Estimated by a model fitted to DFT

Calculations on a W(Hf)-O(Hf) pair in monoclinic hafnium oxide (space group P2₁/c) with surrogate hybrid DFT (HSE06) (remark: shallow levels aren't counted) yield an E(0/-) - E_VBM of 3.27 eV.
Calculations on vanadium at an interstitial site next to a vacancy on the Ge sublattice in rutile germanium dioxide (space group P4₂/mnm) with ML-predicted hybrid DFT (HSE06) (remark: shallow levels aren't counted) yield an E(0/-) - E_VBM of 2.16 eV.
With ML-estimated hybrid DFT (HSE06), we obtain for a S(N)-Mn(Si) pair in β-silicon nitride (remark: shallow levels aren't counted) an E(+/0) - E_VBM of 1.24 eV.
Calculations on a Crᵢ-Fe(Ga) pair in wurtzite gallium nitride (space group P6₃mc) with surrogate hybrid DFT (HSE06) (remark: shallow levels aren't counted) yield an E(3+/2+) - E_VBM of 0.42 eV.
Calculations on a N(O)-Mg(Be) pair in wurtzite beryllium oxide (space group P6₃mc) with surrogate hybrid DFT (HSE06) (remark: shallow levels aren't counted) yield an E(0/-) - E_VBM of 3.05 eV.
With ML-estimated hybrid DFT (HSE06), we obtain for a Ti(Mg)-Mg(O) pair in rock-salt magnesium oxide (remark: shallow levels aren't counted) an E(-/2-) - E_VBM of 5.86 eV.
Calculations on As on O's site next to Sn on La's site in hexagonal La2O3 (space group P-3m1) with ML-estimated hybrid DFT (HSE06) (remark: shallow levels aren't counted) yield an E(0/2-) - E_VBM of 3.95 eV.
Calculations on a Na(Zr)-N(O) pair in monoclinic zirconia (space group P2₁/c) with ML-predicted hybrid DFT (HSE06) (remark: shallow levels aren't counted) yield an E(2-/4-) - E_VBM of 2.83 eV.
With estimated hybrid DFT (HSE06), we obtain for a Ge(W)-Cu(W) pair in 2H-tungsten disulfide (remark: shallow levels aren't counted) an E(2-/3-) - E_VBM of 1.14 eV.
Calculations on a Ta(Zn)-Na(Zn) pair in wurtzite zinc oxide (space group P6₃mc) with ML-predicted hybrid DFT (HSE06) (remark: shallow levels aren't counted) yield an E(2+/+) - E_VBM of 2.17 eV.
With surrogate hybrid DFT (HSE06), we obtain for an Oᵢ-Sb(C) pair in 4H-silicon carbide (remark: shallow levels aren't counted) an E(+/-) - E_VBM of 1.93 eV.
With ML-predicted hybrid DFT (HSE06), we obtain for O on Ge's site next to Sn on Ge's site in zinc-blende SiGe (space group F-43m) (an ordered alloy) (remark: shallow levels aren't counted) an E(2+/+) - E_VBM of 0.24 eV.